Estimated by a model fitted to DFT

ML-predicted HSE06 gives a complex of an interstitial F atom and P on the Hf sublattice at nearest-neighbour separation in baddeleyite-type HfO2 (remark: shallow levels aren't counted) a thermodynamic 0/-2 level above the valence band of 4.3 eV.